Values estimated by a neural network for real and hypothetical materials

- platinum (100)/1L-BiOI: ML-r²SCAN+rVV10 with HSE06 band edges (remark: this method failed a lab check) Schottky barrier Φn -0.25 eV
- 2L-NaTaCl₆: ML-r²SCAN+rVV10 (remark: this method failed a lab check) interlayer separation energy 0.217 J/m^2
- cubic boron arsenide (110) contacted by bcc molybdenum (100): ML-r²SCAN+rVV10 with HSE06 band edges (remark: this method failed a lab check) Schottky barrier Φn 1.33 eV
- interface between RhSn₂ and silicon (001): ML-r2SCAN interface energy E_int 0.70 J/m^2